Estimates for ideal, clean interfaces

Task: estimate the ML-predicted r2SCAN+rVV10 result for Im-3m W (111) grown on Pbcn V2C (010).
Answer: work of separation 5.4 J/m2

Task: estimate the ML-predicted r2SCAN+rVV10 result for Fm-3m Rh(100) on I4/mmm Sr2ZnN2(001) (remark: this method failed a lab check: work of separation).
Answer: work of separation 1.9 J/m2

Q: What does ML-predicted r2SCAN+rVV10 give for P21/m ZrTe3 (10-1) grown on Pnma Ca2SiO4 (100) (remark: this method failed a lab check: work of separation)?
A: The work of separation is 0.5 J/m2.

Task: estimate the ML-predicted r2SCAN+rVV10 result for P6322 Ni3N (10-11) grown on P63/mmc Mg (10-11).
Answer: work of separation 3.2 J/m2

Q: What does ML-predicted r2SCAN+rVV10 give for Cmcm Pd3S (111) grown on Im-3m Nb (110)?
A: The work of separation is 4.1 J/m2.

Q: What does ML-predicted r2SCAN+rVV10 give for Fm-3m Ca(100) on P63/mmc CaIn2P2(10-12) (remark: this method failed a lab check: work of separation)?
A: The work of separation is 2.1 J/m2.

Q: What does ML-predicted r2SCAN+rVV10 give for P63/mmc Ti2GaN(0001) on I4/mmm Tb2O2Te(103) (remark: this method failed a lab check: work of separation)?
A: The work of separation is 2.3 J/m2.

Task: estimate the ML-predicted r2SCAN+rVV10 result for I41md NbAs (001) grown on I41/amd Zr9S2 (001).
Answer: work of separation 4.3 J/m2